Learned estimates of DFT results for materials that may not exist.

[ML-HSE06] Tm3AlO6 (P4), Cl on O's site (remark: further charges may be stable; 4f levels left out): charge-state transition level (+1/0) referenced to the VBM = 5.3 eV
[ML-r2SCAN] GdPt2La (Pnma), (211) surface: specific surface energy = 1.1 J m⁻²
[an ML model of a dielectric-dependent hybrid+SOC] NaTaO3–CaSn0.5Hf0.5O3 heterointerface, (001) orientation, at the in-plane lattice constant of LaScO3 (remark: this method failed a lab check): conduction-band edge of CaHf0.5Sn0.5O3 above that of NaTaO3 = 2.1 eV
[ML-r2SCAN] DyHf2Si2Ru3Au3 (I4/mmm): plasma frequency = 3.2 eV
[ML-r2SCAN] Fe14GeSb (P4/mmm): plasma frequency = 4.1 eV
[ML-r²SCAN+rVV10] amorphous Ba42Zr32Mg26 oxide (remark: a learned potential made the glass): tensile modulus = 69 GPa
[an ML model of a dielectric-dependent hybrid+SOC] Ba0.5Ca0.5Hf0.25Ti0.75O3/BaTiO3 on NdScO3(001) (remark: this method failed a lab check): conduction-band edge of BaTiO3 above that of Ba0.5Ca0.5Hf0.25Ti0.75O3 = -0.1 eV
[an ML model of a dielectric-dependent hybrid+SOC] β-Ga1.75Al0.25O3–β-Al1.25In0.25Ga0.5O3 heterointerface, (001) orientation, at the in-plane lattice constant of β-Al0.25Ga1.75O3 (remark: this method failed a lab check): conduction-band edge of β-Al1.25In0.25Ga0.5O3 above that of β-Al0.25Ga1.75O3 = 0.5 eV
[ML-HSE06+SOC] In0.5Al0.5Sb/AlAs0.4375Sb0.5625 on InP(001) (remark: this method failed a lab check): conduction-band edge of AlAs0.4375Sb0.5625 above that of In0.5Al0.5Sb = 0.1 eV
[ML-r2SCAN] Ag2Ni(10-10) (P6_3/mmc): H2O adsorption energy (r2SCAN) = -0.3 eV
[ML-r²SCAN+rVV10] Cs2AuBrF8 (Immm): bulk modulus = 23 GPa
[ML-r²SCAN+rVV10 with HSE06 band edges] HoS(100) [Fm-3m]/SiGe(110) [F-43m] (remark: this method failed a lab check; 4f levels left out): Φ_Bn = 1.1 eV